Estimates for ideal, clean interfaces

film of Pa-3 PdAs2(111) on Fddd TiSi2(001); ML-estimated r2SCAN+rVV10; W_sep 2.73 J m-2
I4/mmm TiAl3(001) on I-42d ZnGeAs2(110); ML-estimated r2SCAN+rVV10 (remark: this method failed a lab check: work of separation); W_sep 2.16 J m-2
interface between Sr(001) and B-type pentoxide-type Ta2O5(100); ML-estimated r2SCAN+rVV10 (remark: this method failed a lab check: a work of adhesion's change between two substrates); W_sep 1.28 J m-2
film of Fm-3m Rh(100) on P41212 Ti5Si4(001); ML-estimated r2SCAN+rVV10; W_sep 5.37 J m-2
film of Pm-3m TbZn(100) on Fddd Sc2S3(001); ML-estimated r2SCAN+rVV10 (remark: this method failed a lab check: work of separation); W_sep 2.09 J m-2
interface between Pd(001) and anti-anatase-type Mo2N(001); ML-estimated r2SCAN+rVV10 (remark: this method has passed no lab check, and failed one on pairs that react); W_sep 3.73 J m-2
P63/mmc Cr2AlC(0001) on P42/mnm CrO2(110); ML-estimated r2SCAN+rVV10; W_sep 3.01 J m-2
film of P63/mmc Tb(10-11) on P-3m1 Li2CeP2(0001); ML-estimated r2SCAN+rVV10 (remark: this method failed a lab check: work of separation); W_sep 1.71 J m-2
Pnma Fe3C(010) on Fm-3m Au(111); ML-estimated r2SCAN+rVV10; W_sep 3.56 J m-2
film of Fm-3m LaMg3(110) on I4/mcm CoSn2(101); ML-estimated r2SCAN+rVV10; W_sep 2.03 J m-2